Learned estimates of DFT results for real and hypothetical materials (not calculations):

ML-r2SCAN gives TaMoN on AlGaN2(10-10) a specific interfacial energy of 0.12 J/m2.
ML-r2SCAN predicts that SrNi4As2 in R-3m has an estimated band gap E_g of 0.00 eV.
ML-r2SCAN+rVV10 with HSE06 band edges gives tetragonal ZnF2(100) grown on orthorhombic InPO4(010) a valence band lineup (ZnF2 measured from InPO4) of -1.29 eV.
ML-r2SCAN predicts that In2SiO4S in Pbcm has an electronic part of the relative permittivity (ε_el) of 4.29.
ML-r2SCAN gives Y2MgAu9 in P4/mmm, #123 a ΔH_f of -0.60 eV atom⁻¹.
ML-HSE06 + spin-orbit coupling gives the junction between AlxGa1−xN (x = 0.5) and In0.25Al0.625Ga0.125N, (0001) orientation, at the in-plane lattice constant of GaN (remark: this method failed a lab check) a valence band lineup (Al0.5Ga0.5N measured from In0.25Al0.625Ga0.125N) of -0.20 eV.
ML-r2SCAN gives v_O^× in ordered Ge0.5Si0.5O2 in P3121, #152 (O-rich chemical potentials) an energy of formation of 4.21 eV.
ML-r2SCAN+rVV10 predicts that Pm-3m LaAlO3(110) on Fm-3m NiSi2(110) (remark: this method failed a lab check) has a work of interfacial separation of 1.57 J/m2.
ML-r2SCAN gives the (116) surface of CoNiRhPt in I-4m2 a surface energy of 2.13 J/m2.
ML-r2SCAN gives YPdGa in Pnma, #62 a bulk modulus B of 103 GPa.
ML-r2SCAN+rVV10 with HSE06 band edges gives palmierite-type Sr3V2O8(0001) grown on rhombohedral Ga2O3(0001) a valence band lineup (Sr3V2O8 measured from Ga2O3) of -0.01 eV.
ML-PBEsol predicts that LuHf3N3 in Cm, #8 has a ΔH_f of -1.67 eV atom⁻¹.
ML-r2SCAN gives the (11-1) Pb8In15SbO40 surface in Cm, #8 a surface energy of 0.78 J/m2.
ML-r2SCAN+rVV10 predicts that amorphous Ta57La43 oxynitride with 46% N (remark: a learned potential made the glass) has a Young's modulus of elasticity of 100 GPa.
ML-GW (G0W0 from HSE06) predicts that Cd3(AlO3)2 in Pnnm, #58 has an estimated band gap E_g of 3.62 eV.
ML-DD-RSH-CAM predicts that Si_N in MgZnC2N4 in P63/mmc, #194 (remark: further charges may be stable) has a (0/-1) level relative to the valence band maximum of 3.66 eV.
ML-HSE06 + spin-orbit coupling predicts that Al0.1875Ga0.8125As/Si0.21875Ge0.71875Sn0.0625 on InP(001) (remark: this method failed a lab check) has a valence band lineup (Al0.1875Ga0.8125As measured from Si0.21875Ge0.71875Sn0.0625) of -0.48 eV.
ML-HSE06 predicts that V3CoN in Cmcm, #63 has an estimated band gap E_g of 0.00 eV.
ML-HSE06 predicts that As vacancy in SrMg2(AsO4)2 in P21/c (remark: further charges may be stable) has a (0/-1) level relative to the valence band maximum of 3.28 eV.
ML-r2SCAN gives KAgS in P4/nmm an electron band mass of 0.274 m₀.
an ML model of a learned potential predicts that a-SiSeS (atomic ratio Si:Se:S = 17:61:22) has a volumetric mass density of 3.11 g/cc.
ML-r2SCAN predicts that tribarium tungstate in I4/m, #87 has an estimated band gap E_g of 3.27 eV.
an ML model of the study of adsorption in HSE06 (starting from r2SCAN's structures) predicts that the (001) Cu3Te2 surface in P-421m, #113 has an E_ad of H using HSE06 of 0.69 eV.
ML-r2SCAN gives the (112) V6Mn5Co surface in I4/mcm, #140 a WF of 3.93 eV.